Rough figures, taken from calculations and perturbed at random.

Result for the vacancy–F complex (Va_O–F_O) in rutile GeO2, approximate PBE0 level, transition level above valence band (+3/+1): about 2.91 eV.
With approximate DFT (r2SCAN), the transition level above valence band (+4/+2) for N incorporated on the O sublattice in C-type Y2O3 is about 0.7 eV.
For the transition level above valence band (+1/0) of Sc on Hf's site next to Sc on Hf's site in HfZrO4 (Pc, an ordered alloy) (remark: the host may rearrange around Sc_Hf–Sc_Hf(+1)), approximate hybrid DFT (HSE06) yields about 0.64 eV.
Note on the F–Ca complex (F_O–Ca_Y) in C-type Y2O3: transition level above valence band (+1/0) with approximate hybrid DFT (HSE06) is 0.3 eV.
Estimated transition level above valence band (+1/0) for the H–N complex (H_i–N_O) in argutite (GeO2) (approximate PBE0): 0.70 eV.
The approximate PBE0 functional places the transition level above valence band (+2/+1) for the Si–Ca complex (Si_Al–Ca_Al) in α-Al2O3 (No. 167) at about 0.77 eV.
Q: What is the approximate hybrid DFT (HSE06) transition level above valence band (0/-1) for the Hf–Ge complex (Hf_Si–Ge_Si) in α-quartz SiO2 (No. 154)? A: 6.89 eV.
If approximate hybrid DFT (HSE06) is used for the vacancy–B complex (Va_Ge–B_Si) in zinc blende Si0.5Ge0.5 (No. 216, an ordered alloy) (remark: B_Si–v_Ge(+1) can rearrange into a lower defect; B_Si–v_Ge(0) can rearrange into a lower defect; at or just beyond a band edge in HSE06), the resulting transition level above valence band (+1/0) is 0.38 eV.
Density functional theory with approximate PBE0 puts the transition level above valence band (+4/+3) for the W–Sn complex (W_In–Sn_In) in bixbyite In2O3 at about 3.0 eV.
Entry for F on O's site next to F on O's site in Si2N2O (Cmc21): approximate hybrid DFT (HSE06) transition level above valence band (+2/0) = about 3.06 eV.
When In on Ga's site next to S on O's site in β-Ga2O3 (C2/m) is treated with approximate PBE0, the transition level above valence band (+2/0) is about 2.02 eV.
Going by approximate DFT (r2SCAN), the transition level above valence band (-2/-3) for the vacancy–Sc complex (Va_O–Sc_Hf) in ordered Hf0.5Zr0.5O2 (No. 7, an ordered alloy) should be 4.23 eV.
Approximate DFT (r2SCAN) predicts the transition level above valence band (-1/-2) for the Ta–Al complex (Ta_Hf–Al_Zr) in ordered Hf0.5Zr0.5O2 (No. 7, an ordered alloy) to be 4.5 eV.
In the approximate PBE0 description of the La–C complex (La_Hf–C_O) in HfO2 (No. 29) (remark: the host may rearrange around C_O–La_Hf(+5); C_O–La_Hf(+5) may not be converged), the transition level above valence band (+5/+1) is about 3.2 eV.
According to approximate hybrid DFT (HSE06), the transition level above valence band (+4/+2) for N incorporated on the O sublattice in m-ZrO2 equals about 1.2 eV.
With exchange and correlation described by approximate DFT (r2SCAN), the transition level above valence band (+1/-1) for the H–Sr complex (H_i–Sr_Hf) in baddeleyite-type HfO2 (remark: the host may rearrange around Sr_Hf–H_i(+1)) is -0.02 eV.
